Machine-learning estimates, not calculations

1. 4H-SiC, (Mn_Si + Sc_Si) complex: estimated hybrid DFT (HSE06) binding energy of the complex (Mn_Si^{•} + Sc_Si′ → (Mn_Si–Sc_Si)^{×}, positive means attraction) 0.62 eV
2. theta-Al2O3, (C_O + Ti_Al) complex: surrogate hybrid DFT (HSE06) binding energy of the complex (C_O^{••••} + Ti_Al^{•} → (C_O–Ti_Al)^{•••••}, positive means attraction) -2 eV
3. monoclinic HfO2, (As_O + Si_Hf) complex: estimated hybrid DFT (HSE06) (remark: shallow levels aren't counted) (7+/5+) level relative to the valence band maximum 0.81 eV
4. monoclinic ZrO2, (Nb_Zr + Sb_Zr) complex: ML-hybrid DFT (HSE06) (remark: shallow levels aren't counted) (0/-) level relative to the valence band maximum 3.99 eV
5. beta-Si3N4 (P63/m), Br on N's site next to interstitial H: ML-estimated hybrid DFT (HSE06) (remark: shallow levels aren't counted) (+/-) level relative to the valence band maximum 4.18 eV
6. low quartz (SiO2), (Sn_Si + Sn_Si) complex: surrogate hybrid DFT (HSE06) (remark: shallow levels aren't counted) (+/0) level relative to the valence band maximum 0.06 eV
7. Si, (Ga_Si + Se_Si) complex: surrogate hybrid DFT (HSE06) binding energy of the complex (Ga_Si′ + Se_Si^{•} → (Ga_Si–Se_Si)^{×}, positive means attraction) 0.99 eV
8. β-Ga2O3 (C2/m), Cl on O's site next to Li on Ga's site: surrogate hybrid DFT (HSE06) binding energy of the complex (neutral pair from neutral constituents, positive means attraction) 4.23 eV
9. GaN, (F_N + N_i) complex: ML-hybrid DFT (HSE06) (remark: shallow levels aren't counted) (+/-) level relative to the valence band maximum 3.08 eV